Surrogate-model predictions

Crystal & Functional & Remark & Work of separation [J/m²] \\
\hline
Sr$_3$GaN$_3$ (0001) [P6$_3$/m] with a Nb$_3$Te (111) [Pm-3n] overlayer & ML-estimated r²SCAN+rVV10 & this method failed a lab check: work of separation & 3.56 \\
P63/mmc Ti2InN(0001) on Fm-3m K2S(111) & ML-estimated r²SCAN+rVV10 & this method failed a lab check: work of separation & 0.51 \\
ThRh$_3$ (111) [Pm-3m] with an AuSn (0001) [P6$_3$/mmc] overlayer & ML-estimated r²SCAN+rVV10 & - & 2.69 \\
brookite-type TiO$_2$ (110) covered by Ag (111) & ML-estimated r²SCAN+rVV10 & this method failed a lab check: a work of adhesion's change between two substrates & 0.71 \\
CoSi$_2$ (111) [Fm-3m] with an AlB$_2$ (0001) [P6/mmm] overlayer & ML-estimated r²SCAN+rVV10 & - & 2.31 \\
NbIr (110) [P4/mmm] with a MnSb (10-10) [P6$_3$/mmc] overlayer & ML-estimated r²SCAN+rVV10 & - & 2.94 \\
CdSnP$_2$ (110) [I-42d] with an Ag$_2$BaSnS$_4$ (001) [I222] overlayer & ML-estimated r²SCAN+rVV10 & - & 0.47 \\
Fe$_3$Al$_2$Si$_3$ (001) [P-1] with a Ti$_8$Se$_3$ (20-1) [C2/m] overlayer & ML-estimated r²SCAN+rVV10 & this method failed a lab check: work of separation & 3.93 \\